# Approximate values from a learned model (not simulated directly)

1. ZnNa₂F₄ in #91, (110) face: ML-r²SCAN ionisation energy 6.9 eV
2. Li₁₂Na₂RbCsSi₄O₁₆ in #87, (001) face: ML-r²SCAN ionisation energy 4.5 eV
3. ordered K₃Sb₀.₅P₀.₅ in #14, (100) face: ML-r²SCAN ionisation energy 1.9 eV
4. MnBrO₃ in #7, (001) face: ML-r²SCAN ionisation energy 7.2 eV
5. strontium pyrotantalate (Sr₂Ta₂O₇) in #12, (110) face: ML-r²SCAN ionisation energy 6.3 eV
6. Bi₃InCa₃ in #62, (100) face: ML-r²SCAN+rVV10 ionisation energy 3.6 eV
7. Mo₂BiAgO₈ in #13, (121) face: ML-r²SCAN ionisation energy 6.8 eV
8. gallium phosphate (GaPO₄) in #13, (101̄) face: ML-r²SCAN ionisation energy 8.2 eV
9. LaScB₂O₆ in #4, (011) face: ML-r²SCAN ionisation energy 6.4 eV
10. Hg₃Y₄Te₈S₂ in #92, (100) face: ML-r²SCAN+rVV10 ionisation energy 5.3 eV
11. SnTiHf₆O₁₆ in #2, (301) face: ML-r²SCAN+rVV10 ionisation energy 7.0 eV
12. TiGa₃O₆ in #2, (131) face: ML-r²SCAN+U ionisation energy 4.7 eV
13. Ti₂Cu₂GeO₈ in #12, (131) face: ML-r²SCAN+U ionisation energy 7.1 eV
14. Lu4PtO8 in P63mc, (11-20) surface: ML-r²SCAN ionisation energy 4.6 eV
15. BiSiTe₃ in #162, (0001) face: ML-r²SCAN ionisation energy 5.3 eV
16. GaSe2 in Pca21, (010) surface: ML-r²SCAN+rVV10 ionisation energy 5.5 eV